Estimated by a model fitted to DFT

When substitutional fluorine on the oxygen sublattice next to lanthanum replacing a hafnium atom in monoclinic HfO2 is calculated with surrogate HSE06 (remark: shallow levels aren't counted), the location of ε(+1/0) above the valence band edge is 0.51 eV.

We ran estimated HSE06 on the Na_Al-H_i pair in alpha-Al2O3 (R-3c) and found that its E_B (neutral) is 6.17 eV.

When Cd substituting for C paired with S at a C site in 4H-SiC (P63mc) is calculated with estimated HSE06, the binding energy (positive if they attract) (Fermi level at mid-gap) is 1.4 eV.

When an interstitial F atom paired with the Ni_i defect at nearest-neighbour distance in α-GaN is calculated with surrogate HSE06 (remark: shallow levels aren't counted), the distance of the 0/-1 level below the conduction band is 0.84 eV.